Estimates, from a fitted model

# ML-estimated compression modulus [GPa]; ML-estimated thermal conductivity [W/(m K)]; ML-estimated volume per atom [Å³]; ML-estimated Debye temperature [kelvin]
BrSTa (space group Pmmn), 30.4 7.6 23 174
SmZnO3, 158 3.38 12.1 421
rubidium platinum bromide Rb2PtBr6 (space group Fm-3m), 13.8 0.65 32 124
F2, 4.01 2.33 15.2 157
Ba2CoF12Li4Mg, 60 1.90 12.0 413
MnNiPd, 142 46.3 13.5 340
scandium iron germanide ScFe4Ge12 (space group Im-3), 117 4.70 15.5 413
Bi3Cl6InSe3, 28.5 0.55 27 160
manganese iron selenide Mn0.15Fe0.85Se, 34.2 2.60 19.7 201
Na3Sb3Te3S4, 24.2 0.89 28 179
Y-Sm compound Y0.42Sm0.58, 38.5 7.8 33 179
Ho2Li6O15P2Sn2, 97 1.88 11.0 485
Y-Fe compound YFe, 72 10.7 21 295
Gd-Ga-Ir compound Gd2Ga4Ir3, 134 12.9 17.9 237
InO10PW2, 57 2.51 14.9 317
gadolinium iridium sulfide Gd2Ir2S7, 108 4.10 18.9 296
Y-Co compound YCo, 78 13.9 20 292
O0.2B0.8, 203 70 7.5 1298
Sn0.1Al0.9 (space group R-3m), 73 82 17.8 368
lanthanum germanide LaGe6, 73 17.9 21 300
platinum bromide PtBr2, 18.6 3.78 27 123
Zr-Cu-Ag compound ZrCu2.18Ag2.82 (space group F-43m), 126 17.0 15.8 279
Fe2.36Mn0.64Ge0.75As0.25, 132 5.4 12.5 403
magnesium silicide Mg5Si4, 59 5.3 19.8 520